Predictions of a model fitted to DFT.

We ran ML-DFT-r2SCAN on a neutral vacancy on the C sublattice (VC) in WHfC2 (#160) (C-rich) and found that its formation energy is 1.18 eV.

We ran ML-RPBE on a (10-14)-oriented Ti3O2N surface (#164) and found that its adsorption energy of H by RPBE is -0.28 eV.

We ran ML-r2SCAN and r2SCAN+rVV10 on BS (R-3m) and found that its electronic permittivity is 5.96.

When a-Si0.35Te0.28Se0.37 is calculated with ML-r2SCAN+rVV10 (remark: a learned potential made the glass), the Young's modulus is 15.1 GPa.